Learned estimates of DFT results for real and hypothetical materials:

ML-r2SCAN predicts that W3Rh in contact with a-HfSiO4, with 2 interfacial O atoms per nm² (remark: a learned potential made the glass) has an unrelaxed W_sep of 1.56 J/m2.
ML-r2SCAN predicts that largely disordered Cd3Ca in contact with a-HfO2 (remark: a learned potential made the glass) has an unrelaxed W_sep of 2.12 J/m2.
ML-r2SCAN gives crystalline SnNi on amorphous Al2O3 (remark: a learned potential made the glass) an unrelaxed W_sep of 0.34 J/m2.
ML-r2SCAN predicts that crystalline CrNi in contact with a-SiO2 (remark: a learned potential made the glass) has an unrelaxed W_sep of 1.50 J/m2.
ML-r2SCAN gives MoSi in contact with a-ZrO2 (remark: a learned potential made the glass) an unrelaxed W_sep of 1.63 J/m2.
ML-r2SCAN predicts that FeW in contact with a-SiO2 (remark: a learned potential made the glass) has an unrelaxed W_sep of 1.81 J/m2.
ML-r2SCAN predicts that crystalline Ir3Zn in contact with a-SiO2 (remark: a learned potential made the glass) has an unrelaxed W_sep of 0.53 J/m2.
ML-r2SCAN predicts that Pb3Y in contact with a-ZrO2 (remark: a learned potential made the glass) has an unrelaxed W_sep of 1.54 J/m2.
ML-r2SCAN predicts that crystalline W3TiN4 on amorphous HfO2 (remark: a learned potential made the glass) has an unrelaxed W_sep of 2.39 J/m2.
ML-r2SCAN predicts that crystalline Ta3Be in contact with a-ZrO2, with 7 interfacial O atoms per nm² (remark: a learned potential made the glass) has an unrelaxed W_sep of 2.92 J/m2.
ML-r2SCAN gives TiSi in contact with a-ZrO2, with 7 interfacial O atoms per nm² (remark: a learned potential made the glass) an unrelaxed W_sep of 3.39 J/m2.
ML-r2SCAN predicts that crystalline TaCaN2 in contact with a-ZrO2, with 4.5 interfacial O atoms per nm² (remark: a learned potential made the glass) has an unrelaxed W_sep of 4.29 J/m2.